Output of a DFT surrogate for real and hypothetical materials.

Task: estimate the ML-r2SCAN meta-GGA result for amorphous Ni45Al43Hf12 oxide (remark: a learned potential made the glass).
Answer: static relative permittivity εr 11.7

Q: What does ML-r²SCAN+rVV10 give for Hg8Cd7VTe8Ga8 [P1]?
A: The estimated band gap is 0.00 eV.